{"compound": "Mo6C5Sr", "space_group": "C2/m", "method": "ML-r²SCAN", "ρ(300 K) [μΩ·cm]": 119}
{"compound": "melt-quenched amorphous Sc19.5Y14Si5.4O61.1", "method": "ML-r²SCAN", "remark": "a learned potential made the glass", "energy of formation (E_form) [eV/atom]": -3.47}
{"compound": "Hf4Fe7Si6", "space_group": "Im-3m", "method": "ML-r²SCAN", "formation energy [eV/atom]": -0.48}
{"compound": "SrAgGdSe3", "space_group": "P-1", "method": "ML-r²SCAN and r²SCAN+rVV10", "εs": 15.3}